Approximate values from a learned model.

Formula, Symmetry, Method, Vibrational free energy (298 K) [meV/atom]
iron(III) phosphide, Pnma, ML-r2SCAN, 31
thulium digermanate, C2/m, ML-r2SCAN, 39
CGe2, P6222, ML-r2SCAN, 31
Ge6Se7, P21/m, ML-r2SCAN+rVV10, -44
Ir3MoSi4, P2_1/m, ML-r2SCAN, 7
C4H9FNO3P, P2_12_12_1, ML-r2SCAN+rVV10, 191
LaCo(CN)6, P6_3/mmc, ML-r2SCAN, 74
Mg3TiSn2N6, Pmc2_1, ML-r2SCAN, 54
KAg2FeV2O8, P-3, ML-r2SCAN+U, 22
V4Co2Si5, Ibam, ML-r2SCAN, 25
wurtzite-stannite Cu2FeSiSe4, -, ML-r2SCAN, -24
YSc5, P6/mmm, ML-r2SCAN, -26
LaSbSe4, R3, ML-r2SCAN, -54
Pr2MgGe4O12, P-1, ML-r2SCAN, 44
Cs3Gd(BO3)2, Cmc2_1, ML-r2SCAN, 26
ordered Ba0.5Sr0.5ScF5, I4/mmm, ML-r2SCAN, 14